Estimates, from a fitted model

For each compound: ML-estimated incompressibility [GPa]; ML-estimated shear modulus G [GPa]; ML-estimated Debye temperature [K]
RbMgH3 (Pm-3m): 34.1 27.7 431
BEuMo3S12: 26.9 13.5 222
TaTlSi3O9 (P-6c2): 77 45.7 414
Sr2CaO2: 46.8 18.5 287
RbInO2: 97 48.6 358
RbTcF8: 14.8 8.7 193
BaYbSi4N7: 177 111 628
RbReN2O7: 17.1 9.4 196
Sr2Ru2O7: 145 62 444
CrFe(PrO3)2: 176 86 483
Ti0.85Sn0.15O2: 206 102 701
Ta0.5Hf0.5B2: 286 237 663
In12Ru: 49.4 19.1 168
Cd2C6: 71 40.1 326
Sr1.9Ba0.1CaCu2Bi2O8: 68 43.6 324
Sr0.24Cu5.76Ge6O24H12: 65 34.1 436
CoTe: 81 43.1 266
Cs2Tl6Hg3S3O19: 44.1 15.7 183
Ni(ClO3)2 (P21): 27.1 17.2 309
RbGaGe2O6: 78 43.0 417
Ca0.92Ni4Sb4.94Sn7.06: 85 41.9 266
Ta3AgBr16: 11.8 6.3 113
CoGeO2.99Cl0.01: 132 59 488
Fe3NiO6: 197 74 557
Al0.4Ga0.6PO4 (C222_1): 21.6 24.9 398
Dy2CaAu2O7: 138 58 334
GdCu2F7: 57 28.3 315
Rb3GaH6: 13.2 9.0 211
MgTeF6: 22.8 18.3 284
In0.539Nb2.8V0.2Te4: 74 36.2 211
BaFe2Sn9: 58 30.1 216
Sr2ZnP2 (P6_3/mmc): 52 31.3 316